CsPbH3 (R3m)
functional: ML-r²SCAN
hole effective mass: 0.33 m_e

K2Y2SnSe6 (C2/m)
functional: ML-r2SCAN+rVV10
hole effective mass: 0.91 m_e

K3In3CoO8 (R-3m)
functional: ML-r²SCAN
hole effective mass: 3.24 m_e

Ba2CrCuO6 (I4/mmm)
functional: ML-r2SCAN+U
hole effective mass: 2.27 m_e

H14C15IN3 (Amm2)
functional: ML-r2SCAN+rVV10
hole effective mass: 4.2 m_e

BaSr4Ti5O15 (P4/mmm)
functional: ML-r²SCAN
hole effective mass: 2.02 m_e

CsTlHgF6 (P3m1)
functional: ML-r²SCAN
hole effective mass: 7.6 m_e

Be4H4N6 (Fdd2)
functional: ML-r2SCAN+rVV10
hole effective mass: 2.44 m_e

CsNaLi4SbP (P-1)
functional: ML-r²SCAN
hole effective mass: 0.73 m_e

La2NiInO6 (Pc)
functional: ML-r2SCAN+U
hole effective mass: 1.00 m_e

MgZn2F6 (P42/mnm)
functional: ML-r²SCAN
hole effective mass: 2.89 m_e

K2PuBr2I4 (C2/m)
functional: ML-r2SCAN+rVV10
hole effective mass: 1.87 m_e